TiRb2Te3O12 in R-3m was studied in ML-r2SCAN+SOC, where its r2SCAN gap with the coupling equals 2.44 eV.
Within ML-r²SCAN, EuSbO2I in Pnn2 is found to have an estimated least direct gap of 0.41 eV.
Within ML-r²SCAN, Cu3NaS2 in C2/m is found to have a mean phonon frequency of 157 cm-1.
Within ML-r²SCAN, Rh3YbC in P3m1 is found to have a widest phonon gap of 215 cm-1.